Estimates for ideal, clean interfaces

Formula; Theory; Remark; Work of separation (WoS) [J/m2]
Pm-3m Pd3Sn(111) on Fm-3m HfO2(111); ML-predicted r²SCAN+rVV10; this method failed a lab check: work of separation; 0.72
NbO(100)/MoB2(10-14) interface; ML-predicted r²SCAN+rVV10; -; 3.97
TbZn(110)/CuInSe2(110) interface; ML-predicted r²SCAN+rVV10; this method failed a lab check: work of separation; 1.74
P-4m2 AlGaAs2(100) [zincblende (110)] on Fm-3m Li2Te(111); ML-predicted r²SCAN+rVV10; -; 0.45
RbErS2(10-14)/Tm2O2S(01-11) interface; ML-predicted r²SCAN+rVV10; -; 0.66
MnAl(201)/Fe3Al2Si4(010) interface; ML-predicted r²SCAN+rVV10; -; 3.26
Bi2O2Se(101)/RbN3(101) interface; ML-predicted r²SCAN+rVV10; -; 0.38
HoS(100)/ZrSi2(001) interface; ML-predicted r²SCAN+rVV10; -; 1.55